Estimates for ideal, clean interfaces

With estimated r2SCAN+rVV10, we obtain for a film of YGa₂(112̄0) (P6/mmm) on Mo₃Si(100) (Pm3̄n) an interfacial work of separation of 3.4 J m⁻². With estimated r2SCAN+rVV10, we obtain for a film of Ni₅Ge₃(100) (C2) on TiW(100) (Fd3̄m) [bcc (100)] an interfacial work of separation of 5 J m⁻². With estimated r2SCAN+rVV10, we obtain for a film of CoGa₃(111) (P4₂/mnm) on ZnTiO₃(0001) (R3̄) (remark: this method failed a lab check: work of separation) an interfacial work of separation of 1.2 J m⁻². With estimated r2SCAN+rVV10, we obtain for a film of Fe₃Si(110) (Fm3̄m) on V₂MoO₈(010) (Cmm2) (remark: this method failed a lab check: work of separation) an interfacial work of separation of 2.5 J m⁻².